Mn5Mg4Li2N11 in I-4m2 | ML-HSE06 | estimated band gap 0.00 eV
Cr3Al electrode on a-ZrO2, interfacial oxygen 2 nm⁻² | ML-r2SCAN (remark: a learned potential made the glass; this method failed a lab check) | effective gate work function φm,eff 4.04 eV
NiCd2Zn8Sr2O13 in P63mc | ML-r2SCAN | static dielectric constant κ 13.4
monolayer BiOBr on TiC(100) | ML-r2SCAN+rVV10 | work of separation without relaxation 0.33 J m-2
Zn3La5 in P63/mcm | ML-r2SCAN | incompressibility 36.0 GPa
BL ZrTe | ML-r2SCAN+rVV10 (remark: this method failed a lab check) | work of adhesion 0.493 J m-2
a-Y0.8Sc0.2O1.5 deposited on 4H-SiC | ML-r2SCAN with hybrid band edges (remark: a learned potential made the glass; this method failed a lab check) | conduction band offset of Y0.8Sc0.2O1.5 with respect to 4H-SiC 0.05 eV
Ag2MgGeO4 in Pc | ML-r2SCAN, without spin-orbit coupling, over all directions | conduction-band effective mass 0.33 m_e
TaNiMgIr in Pmmm | ML-r2SCAN | estimated band gap 0.00 eV
Sn2ZrCu2S5 in C2/m, tin antisite on the zirconium site, at the chemical potential limit most favorable to the defect | ML-r2SCAN with HSE06 band edges (remark: further charges may be stable) | formation energy ΔEf with the Fermi level at the center of the bandgap 0.29 eV
Al2CdRbAs3 in Ama2, (011) surface plane | ML-r2SCAN | surface energy γ 0.48 J m-2
Al2ZnNaN3 in Pbca | ML-r2SCAN | estimated band gap 2.52 eV